Machine-learning estimates, not calculations

Interstitial Cd carrying total charge +2 in SiC (space group F-43m) (3C) was studied in ML-estimated HSE06, where its migration energy equals 2.1 eV.